Learned estimates of DFT results for known or invented materials (not simulated directly)

[ML-r²SCAN] Ag10Ge5Te6O9 [Pmn21], (120) surface, from the bulk band edges: valence band maximum below the vacuum level = 5.32 eV
[ML-r²SCAN] triclinic Ba4La2Mn6Cu7O18 [No. 2]: bulk modulus = 101 GPa
[ML-r2SCAN+rVV10] amorphous Zr–Ge–Sb (60 at.% Zr, 30 at.% Ge and 10 at.% Sb) (remark: a learned potential made the glass): density ρ = 6.59 g/cm^3
[ML-HSE06 with spin–orbit coupling] Hg0.25Zn0.75Se0.625Te0.375/In0.5625Al0.4375As0.75P0.25 heterojunction grown on Al0.25Ga0.75As(001) (remark: this method failed a lab check): conduction band offset ΔEc (positive if lower in Hg0.25Zn0.75Se0.625Te0.375) = 0.33 eV